Neural-network predictions for known or invented materials (not simulated directly)

[ML-r²SCAN] NbAu8 in I4/mmm: width of the hyperbolic frequency range = 0.000 eV
[ML-r²SCAN] Hf2ZnGe2 in C2/m: optical reflectivity R at 450 nm = 48.9 %
[ML-r2SCAN+rVV10] UCaTe4 in Imm2: cohesive energy of the solid = 4.14 eV per atom
[ML-r²SCAN] BaSb2B4O12 in C2/c, neutral vacant O site (Va(O)), O-rich conditions: formation energy without structural relaxation = 4.86 eV
[ML-r²SCAN] Mg3Ni4Ga2 in P-3m1: absorptive part of the interband relative permittivity at 1.25 eV = 13.4
[ML-r²SCAN] ordered ScIn0.25Ga0.75 in Pmm2: solar absorptivity of the opaque material = 48.1 %
[ML-r2SCAN+rVV10 with HSE06 band edges] cubic RbF (100)/trigonal HfS2 (0001) heterointerface: CBO (RbF − HfS2) = 5.03 eV
[ML-r²SCAN] Sr4Cu2Sc2O9 in Pmmm, neutral vacant O site (Va(O)): change in total cell magnetization due to one vacancy = 0.002 μ_B
[ML-r²SCAN] HfMg2Al2 in P4/mbm: θ_D = 389 K
[ML-r2SCAN+rVV10] Ba6Te2SO in P21/c: cohesive energy of the solid = 4.28 eV per atom
[ML-r2SCAN+rVV10] EuCuBi in P63/mmc: atomic volume = 25.8 Å3/atom
[ML-r²SCAN] Ho13Mg3Ta3S9O21 in R32: frequency ω of the strongest infrared-active mode = 379 cm⁻¹
[ML-r²SCAN] ScZn2Co in P4/mmm: absorptive part of the interband relative permittivity at 1 eV = 31.1
[ML-r²SCAN] Sc15Se2S10 in Fdd2: absorptive part of the interband relative permittivity at 0.75 eV = 50.5
[ML-r²SCAN] La3Mg3Ta18Ni3W2 in P-62m: largest principal plasma frequency = 3.49 eV
[ML-r²SCAN] SmCu4B in P6/mmm: ρ_calc = 8.35 g/cm^3